BP(001) with a Sn overlayer by ML-r²SCAN -> γ_int 0.88 J m⁻²
Ta2Ge3Se7S9 in P3, interstitial H by ML-r²SCAN+rVV10 with HSE06 band edges (remark: further charges may be stable) -> (+/0) level relative to the valence band maximum 0.68 eV
orthorhombic C₂₂H₂₆O₆S in Amm2 by ML-r²SCAN+rVV10 -> hole mass 10.2 mₑ
orthorhombic SrCu₇Zn₅ in Imm2 by ML-r²SCAN -> K_0 103 GPa